Estimates from a network trained on simulations for materials that may not exist (not simulated directly)

[ML-r²SCAN with HSE06's shift] Se-P-Ca glass (21 at.% P and 10 at.% Ca, balance Se) (remark: a learned potential made the glass; this method failed a lab check): estimated Tauc gap energy ET = 1.85 eV
[ML-r²SCAN with HSE06's shift] calcium hafnium oxide glass (Hf/(Ca+Hf) = 0.43) (remark: a learned potential made the glass; this method failed a lab check): estimated Tauc gap energy ET = 5.39 eV
[ML-r²SCAN with HSE06's shift] amorphous Ge85Ta8Cr7 oxide (remark: a learned potential made the glass; this method failed a lab check): estimated Tauc gap energy ET = 4.90 eV
[ML-r²SCAN with HSE06's shift] Te-As-Sn-Ge glass (21 at.% As, 19 at.% Sn and 18 at.% Ge, balance Te) (remark: a learned potential made the glass; this method failed a lab check): estimated Tauc gap energy ET = 0.39 eV
[ML-r²SCAN with HSE06's shift] lanthanum niobium silicon germanium oxide glass (Nb/(La+Nb+Si+Ge) = 0.28, Si/(La+Nb+Si+Ge) = 0.2, Ge/(La+Nb+Si+Ge) = 0.15) (remark: a learned potential made the glass; this method failed a lab check): estimated Tauc gap energy ET = 4.73 eV
[ML-r²SCAN with HSE06's shift] amorphous Mg43Ti39In18 oxide (remark: a learned potential made the glass; this method failed a lab check): estimated Tauc gap energy ET = 4.29 eV
[ML-r²SCAN with HSE06's shift] BTiON glass (35.4 at.% B, 5.8 at.% Ti, 47 at.% O and 11.8 at.% N) (remark: a learned potential made the glass; this method failed a lab check): estimated Tauc gap energy ET = 4.05 eV
[ML-r²SCAN with HSE06's shift] AlSiYON glass (15.6 at.% Al, 14.8 at.% Si, 8.6 at.% Y, 52 at.% O and 9.2 at.% N) (remark: a learned potential made the glass; this method failed a lab check): estimated Tauc gap energy ET = 5.34 eV